Machine-learning estimates, not calculations

Q: What does ML-predicted HSE06 give for the Na_i-O_i complex in 4H-SiC?
A: The binding energy for all-neutral constituents is 0.73 eV.